Surrogate-model predictions

When cubic V (100) deposited on orthorhombic Zn2SnO4 (010) [spinel (110)] is calculated with surrogate r2SCAN+rVV10 (remark: this method failed a lab check: work of separation), the work per unit area to separate the interface into two free surfaces is 4.2 J/m^2.
We ran surrogate r2SCAN+rVV10 on orthorhombic Mg2PN3 (100) deposited on orthorhombic RuAl2 (111) and found that its work per unit area to separate the interface into two free surfaces is 1.7 J/m^2.